Estimated by a model fitted to DFT

CuRhO2(01-12) on a Ge4As2Te7(0001) substrate was studied in ML-r2SCAN+rVV10, where its ideal work of separation equals 0.93 J/m².
V(110) on a Ni3Ge(100) substrate was studied in ML-r2SCAN+rVV10, where its ideal work of separation equals 6.29 J/m².
Within ML-r2SCAN+rVV10, Sr4P2O(001) on an IrF3(10-11) substrate is found to have an ideal work of separation of 3.26 J/m².
Within ML-r2SCAN+rVV10, Pd4S(001) on a NaI(100) substrate (remark: this method failed a lab check: work of separation) is found to have an ideal work of separation of 0.86 J/m².
Within ML-r2SCAN+rVV10, VN(100) on a SrSn(111) substrate is found to have an ideal work of separation of 0.96 J/m².
Cu(100) on a MgIn2S4(100) substrate was studied in ML-r2SCAN+rVV10 (remark: this method failed a lab check: work of separation), where its ideal work of separation equals 1.43 J/m².
Within ML-r2SCAN+rVV10, Pd(100) on a Cu2CdSiTe4(001) substrate (remark: this method failed a lab check: work of separation) is found to have an ideal work of separation of 2.23 J/m².
BaSrTi2O6(100) [perovskite (110)] on a perovskite CaSnO3(001) substrate was studied in ML-r2SCAN+rVV10, where its ideal work of separation equals 2.75 J/m².
Within ML-r2SCAN+rVV10, Ni2In3(0001) on a TaO2(110) substrate is found to have an ideal work of separation of 1.19 J/m².
Within ML-r2SCAN+rVV10, P21/m ZrTe3(001) on Fm-3m LaH2(110) is found to have an ideal work of separation of 1.32 J/m².
Ce(111) on SiO2(0001) (quartz structure) was studied in ML-r2SCAN+rVV10 (remark: this method failed a lab check: a work of adhesion's change between two substrates), where its ideal work of separation equals 0.42 J/m².
Within ML-r2SCAN+rVV10, TiAl3(001) on a Ti6Ge5(010) substrate is found to have an ideal work of separation of 3.38 J/m².
CuAu3(111) on a hexagonal La(0001) substrate was studied in ML-r2SCAN+rVV10, where its ideal work of separation equals 2.99 J/m².
Within ML-r2SCAN+rVV10, AlO2H(100) on a NdSe2(100) substrate is found to have an ideal work of separation of 0.62 J/m².
Al(001) on GeO2(100) (rutile structure) was studied in ML-r2SCAN+rVV10 (remark: this method failed a lab check: a work of adhesion's change between two substrates), where its ideal work of separation equals 1.86 J/m².
HfSe2(0001) on an Ag2GeS3(010) substrate was studied in ML-r2SCAN+rVV10, where its ideal work of separation equals 0.29 J/m².
SiTe2(01-11) on a BaSnF6(10-10) substrate was studied in ML-r2SCAN+rVV10 (remark: this method failed a lab check: work of separation), where its ideal work of separation equals 0.21 J/m².
Within ML-r2SCAN+rVV10, Bi2GeTe4(0001) on a MoSe2(0001) substrate is found to have an ideal work of separation of 0.25 J/m².
Within ML-r2SCAN+rVV10, Co2MnAl(100) on a Cr3C2(001) substrate is found to have an ideal work of separation of 5.32 J/m².
Ta2Si(211) on a hexagonal Co(0001) substrate was studied in ML-r2SCAN+rVV10, where its ideal work of separation equals 4.48 J/m².
Na(100) on a LaH2(110) substrate was studied in ML-r2SCAN+rVV10, where its ideal work of separation equals 0.65 J/m².
Within ML-r2SCAN+rVV10, NbP(001) on a RhSi(100) substrate is found to have an ideal work of separation of 4.4 J/m².
Pm-3m NiAl(110) on I4/mmm MoSi2(101) was studied in ML-r2SCAN+rVV10, where its ideal work of separation equals 3.58 J/m².
P21/c Co2Al9(101) on R-3m GeSb2Te4(0001) was studied in ML-r2SCAN+rVV10 (remark: this method failed a lab check: work of separation), where its ideal work of separation equals 1.13 J/m².
Within ML-r2SCAN+rVV10, ZrS(001) on an AlP(100) substrate (remark: this method failed a lab check: work of separation) is found to have an ideal work of separation of 0.46 J/m².
Re(10-10) on a Hf(10-10) substrate was studied in ML-r2SCAN+rVV10, where its ideal work of separation equals 5.05 J/m².
Within ML-r2SCAN+rVV10, CsPbCl3(100) on a BaSrTi2O6(110) [perovskite (100)] substrate is found to have an ideal work of separation of 1.14 J/m².
Within ML-r2SCAN+rVV10, TiN(001)/Ga-terminated Ti2GaC(0001) (211 MAX structure) (remark: this method has passed no lab check, and failed one on pairs that react) is found to have an ideal work of separation of 1.45 J/m².
P63/mmc Mg(10-11) on I4/mcm Ni2B(101) was studied in ML-r2SCAN+rVV10, where its ideal work of separation equals 2.98 J/m².
Cmcm ZrGe2(001) on P-3m1 AgScSe2(10-14) was studied in ML-r2SCAN+rVV10 (remark: this method failed a lab check: work of separation), where its ideal work of separation equals 1.4 J/m².
Within ML-r2SCAN+rVV10, Ca(100) on an Ir3Si(101) substrate is found to have an ideal work of separation of 2.95 J/m².
Within ML-r2SCAN+rVV10, SrF2(110) on a CsHgF3(110) substrate is found to have an ideal work of separation of 0.52 J/m².